{"compound": "interface of Ca0.5Pb0.5SnO3 with LaAl0.5In0.5O3 on SrTiO3(001)", "method": "an ML model of a dielectric-dependent hybrid with spin–orbit coupling", "remark": "this method failed a lab check", "valence-band edge of Ca0.5Pb0.5SnO3 above that of LaAl0.5In0.5O3 [eV]": 0.99}
{"compound": "interface of PbTiO3 with SrZr0.5Sn0.5O3 on NaSbO3(001)", "method": "an ML model of a dielectric-dependent hybrid with spin–orbit coupling", "remark": "this method failed a lab check", "valence-band edge of PbTiO3 above that of SrZr0.5Sn0.5O3 [eV]": 1.85}
{"compound": "Sr0.5Ca0.5SnO3/PbTiO3 on NaTa0.75Nb0.25O3(001)", "method": "an ML model of a dielectric-dependent hybrid with spin–orbit coupling", "remark": "this method failed a lab check", "valence-band edge of Sr0.5Ca0.5SnO3 above that of PbTiO3 [eV]": -1.96}
{"compound": "interface of KNbO3 with LaSc0.5Y0.5O3 on SrSnO3(001)", "method": "an ML model of a dielectric-dependent hybrid with spin–orbit coupling", "remark": "this method failed a lab check", "valence-band edge of KNbO3 above that of LaSc0.5Y0.5O3 [eV]": 0.27}
{"compound": "SrTiO3/LaAl0.5In0.5O3 on SrTiO3(001)", "method": "an ML model of a dielectric-dependent hybrid with spin–orbit coupling", "remark": "this method failed a lab check", "valence-band edge of SrTiO3 above that of LaAl0.5In0.5O3 [eV]": 0.46}
{"compound": "interface of SrTiO3 with YInO3 on PrScO3(001)", "method": "an ML model of a dielectric-dependent hybrid with spin–orbit coupling", "remark": "this method failed a lab check", "valence-band edge of SrTiO3 above that of YInO3 [eV]": 0.27}
{"compound": "interface of SrGeO3 with BiGaO3 on SrGeO3(001)", "method": "an ML model of a dielectric-dependent hybrid with spin–orbit coupling", "remark": "this method failed a lab check", "valence-band edge of SrGeO3 above that of BiGaO3 [eV]": -1.12}
{"compound": "interface of β-Al1.5In0.25Ga0.25O3 with β-(Al0.375Ga0.625)2O3 on β-Al0.25In0.25Ga1.5O3(010)", "method": "an ML model of a dielectric-dependent hybrid with spin–orbit coupling", "remark": "this method failed a lab check", "valence-band edge of β-Al1.5In0.25Ga0.25O3 above that of β-Al0.75Ga1.25O3 [eV]": -0.23}
{"compound": "interface of β-(Al0.375Ga0.625)2O3 with β-Al0.25In0.5Ga1.25O3 on β-Al0.5In0.25Ga1.25O3(001)", "method": "an ML model of a dielectric-dependent hybrid with spin–orbit coupling", "remark": "this method failed a lab check", "valence-band edge of β-Al0.75Ga1.25O3 above that of β-Al0.25In0.5Ga1.25O3 [eV]": -0.21}
{"compound": "interface of β-Al1.25In0.25Ga0.5O3 with β-(Al0.625Ga0.375)2O3 on β-AlIn0.25Ga0.75O3(−201)", "method": "an ML model of a dielectric-dependent hybrid with spin–orbit coupling", "remark": "this method failed a lab check", "valence-band edge of β-Al1.25In0.25Ga0.5O3 above that of β-Al1.25Ga0.75O3 [eV]": 0.19}
{"compound": "interface of β-AlGaO3 with β-Al1.5In0.25Ga0.25O3 on β-Al0.75Ga1.25O3(−201)", "method": "an ML model of a dielectric-dependent hybrid with spin–orbit coupling", "remark": "this method failed a lab check", "valence-band edge of β-AlGaO3 above that of β-Al1.5In0.25Ga0.25O3 [eV]": -0.08}
{"compound": "interface of NaTaO3 with Ba0.5Pb0.5SnO3 on Ca0.5Pb0.5Zr0.75Ti0.25O3(001)", "method": "an ML model of a dielectric-dependent hybrid with spin–orbit coupling", "remark": "this method failed a lab check", "valence-band edge of NaTaO3 above that of Ba0.5Pb0.5SnO3 [eV]": -0.18}
{"compound": "Ba0.5Sr0.5HfO3/NaSbO3 on CaZr0.75Ti0.25O3(001)", "method": "an ML model of a dielectric-dependent hybrid with spin–orbit coupling", "remark": "this method failed a lab check", "valence-band edge of Ba0.5Sr0.5HfO3 above that of NaSbO3 [eV]": 0.34}
{"compound": "BiGaO3/Ba0.5Pb0.5TiO3 on SrTiO3(001)", "method": "an ML model of a dielectric-dependent hybrid with spin–orbit coupling", "remark": "this method failed a lab check", "valence-band edge of BiGaO3 above that of Ba0.5Pb0.5TiO3 [eV]": -0.08}
{"compound": "interface of BaTiO3 with YAl0.75Sc0.25O3 on La0.5Bi0.5AlO3(001)", "method": "an ML model of a dielectric-dependent hybrid with spin–orbit coupling", "remark": "this method failed a lab check", "valence-band edge of BaTiO3 above that of YAl0.75Sc0.25O3 [eV]": 0.52}
{"compound": "interface of β-Al0.75In0.25GaO3 with β-Al1.25In0.25Ga0.5O3 on β-Ga2O3(010)", "method": "an ML model of a dielectric-dependent hybrid with spin–orbit coupling", "remark": "this method failed a lab check", "valence-band edge of β-Al0.75In0.25GaO3 above that of β-Al1.25In0.25Ga0.5O3 [eV]": 0.15}
{"compound": "interface of β-Al1.5In0.25Ga0.25O3 with β-AlIn0.25Ga0.75O3 on β-Al0.75Ga1.25O3(001)", "method": "an ML model of a dielectric-dependent hybrid with spin–orbit coupling", "remark": "this method failed a lab check", "valence-band edge of β-Al1.5In0.25Ga0.25O3 above that of β-AlIn0.25Ga0.75O3 [eV]": -0.16}
{"compound": "interface of β-AlIn0.5Ga0.5O3 with β-(Al0.25Ga0.75)2O3 on β-Al0.25Ga1.75O3(010)", "method": "an ML model of a dielectric-dependent hybrid with spin–orbit coupling", "remark": "this method failed a lab check", "valence-band edge of β-AlIn0.5Ga0.5O3 above that of β-Al0.5Ga1.5O3 [eV]": -0.09}
{"compound": "β-In0.5Ga1.5O3/β-Al0.75Ga1.25O3 on β-Al0.75In0.5Ga0.75O3(010)", "method": "an ML model of a dielectric-dependent hybrid with spin–orbit coupling", "remark": "this method failed a lab check", "valence-band edge of β-In0.5Ga1.5O3 above that of β-Al0.75Ga1.25O3 [eV]": -0.04}
{"compound": "SrTiO3/K0.5Na0.5SbO3 on LaScO3(001)", "method": "an ML model of a dielectric-dependent hybrid with spin–orbit coupling", "remark": "this method failed a lab check", "valence-band edge of SrTiO3 above that of K0.5Na0.5SbO3 [eV]": 0.68}
{"compound": "PbSnO3/CaZrO3 on KTaO3(001)", "method": "an ML model of a dielectric-dependent hybrid with spin–orbit coupling", "remark": "this method failed a lab check", "valence-band edge of PbSnO3 above that of CaZrO3 [eV]": 0.89}
{"compound": "interface of LaAl0.5Y0.5O3 with KTa0.25Nb0.75O3 on KTaO3(001)", "method": "an ML model of a dielectric-dependent hybrid with spin–orbit coupling", "remark": "this method failed a lab check", "valence-band edge of LaAl0.5Y0.5O3 above that of KTa0.25Nb0.75O3 [eV]": -0.14}
{"compound": "interface of β-(Al0.125Ga0.875)2O3 with β-Al1.25In0.25Ga0.5O3 on β-Al1.25Ga0.75O3(001)", "method": "an ML model of a dielectric-dependent hybrid with spin–orbit coupling", "remark": "this method failed a lab check", "valence-band edge of β-Al0.25Ga1.75O3 above that of β-Al1.25In0.25Ga0.5O3 [eV]": 0.16}
{"compound": "NaSbO3/YScO3 on SrSnO3(001)", "method": "an ML model of a dielectric-dependent hybrid with spin–orbit coupling", "remark": "this method failed a lab check", "valence-band edge of NaSbO3 above that of YScO3 [eV]": -0.58}
{"compound": "interface of SrSnO3 with SrZr0.75Hf0.25O3 on PbHf0.75Sn0.25O3(001)", "method": "an ML model of a dielectric-dependent hybrid with spin–orbit coupling", "remark": "this method failed a lab check", "valence-band edge of SrSnO3 above that of SrZr0.75Hf0.25O3 [eV]": -0.09}
{"compound": "interface of Sr0.5Pb0.5Hf0.5Ti0.5O3 with K0.5Ag0.5SbO3 on NaNbO3(001)", "method": "an ML model of a dielectric-dependent hybrid with spin–orbit coupling", "remark": "this method failed a lab check", "valence-band edge of Sr0.5Pb0.5Hf0.5Ti0.5O3 above that of K0.5Ag0.5SbO3 [eV]": 0.65}
{"compound": "interface of BaZr0.5Ti0.5O3 with SrSnO3 on KNbO3(001)", "method": "an ML model of a dielectric-dependent hybrid with spin–orbit coupling", "remark": "this method failed a lab check", "valence-band edge of BaZr0.5Ti0.5O3 above that of SrSnO3 [eV]": 0.61}
{"compound": "interface of KTa0.75Sb0.25O3 with SrZr0.75Hf0.25O3 on SrZr0.25Ti0.75O3(001)", "method": "an ML model of a dielectric-dependent hybrid with spin–orbit coupling", "remark": "this method failed a lab check", "valence-band edge of KTa0.75Sb0.25O3 above that of SrZr0.75Hf0.25O3 [eV]": -0.04}
{"compound": "interface of β-Ga2O3 with β-AlIn0.25Ga0.75O3 on β-Al0.5In0.5GaO3(−201)", "method": "an ML model of a dielectric-dependent hybrid with spin–orbit coupling", "remark": "this method failed a lab check", "valence-band edge of β-Ga2O3 above that of β-AlIn0.25Ga0.75O3 [eV]": 0.10}
{"compound": "interface of β-Ga2O3 with β-(Al0.625Ga0.375)2O3 on β-In0.25Ga1.75O3(−201)", "method": "an ML model of a dielectric-dependent hybrid with spin–orbit coupling", "remark": "this method failed a lab check", "valence-band edge of β-Ga2O3 above that of β-Al1.25Ga0.75O3 [eV]": 0.25}
{"compound": "interface of La0.5Bi0.5Al0.75Sc0.25O3 with CaSnO3 on AgNbO3(001)", "method": "an ML model of a dielectric-dependent hybrid with spin–orbit coupling", "remark": "this method failed a lab check", "valence-band edge of La0.5Bi0.5Al0.75Sc0.25O3 above that of CaSnO3 [eV]": 1.08}
{"compound": "K0.5Ag0.5SbO3/K0.5Na0.5TaO3 on AgNbO3(001)", "method": "an ML model of a dielectric-dependent hybrid with spin–orbit coupling", "remark": "this method failed a lab check", "valence-band edge of K0.5Ag0.5SbO3 above that of K0.5Na0.5TaO3 [eV]": 0.65}